Machine-learning estimates, not calculations

Formula; Method; Remark; Work of separation [J m-2]
cubic ruthenium aluminide (110)/rhombohedral sodium bifluoride (11-20) stack; ML-predicted r²SCAN+rVV10; this method failed a lab check: work of separation; 0.49
cubic copper(111)/tetragonal rubidium azide (100) stack; ML-predicted r²SCAN+rVV10; this method failed a lab check: work of separation; 0.54
tetragonal Nb5Se4(100)/cubic potassium telluride (110) stack; ML-predicted r²SCAN+rVV10; this method failed a lab check: work of separation; 0.44
hexagonal niobium nitride (10-10)/tetragonal tungsten monoboride (112) stack; ML-predicted r²SCAN+rVV10; -; 2.57
I-4 Ni3P(100) on F-43m ZnTe(110); ML-predicted r²SCAN+rVV10; this method failed a lab check: work of separation; 1.27
hexagonal Hf5Ge3(10-11)/hexagonal Hf5Si3(10-11) stack; ML-predicted r²SCAN+rVV10; -; 4.02
cubic calcium oxide (100)/tetragonal bismuth oxybromide (001) stack; ML-predicted r²SCAN+rVV10; -; 0.3
tetragonal molybdenum disilicide (001)/tetragonal Ba2ZrS4(001) stack; ML-predicted r²SCAN+rVV10; this method failed a lab check: work of separation; 0.94
tetragonal iridium oxide (110)/cubic ScRh3(100) stack; ML-predicted r²SCAN+rVV10; -; 3.79
cubic palladium(100)/orthorhombic Zr3AlN(010) stack; ML-predicted r²SCAN+rVV10; -; 5.28
cubic LuIr2(111)/cubic CoGa(111) stack; ML-predicted r²SCAN+rVV10; -; 4.08
hexagonal molybdenum monocarbide (10-10)/rhombohedral LaCuO2(01-12) stack; ML-predicted r²SCAN+rVV10; this method failed a lab check: work of separation; 1.35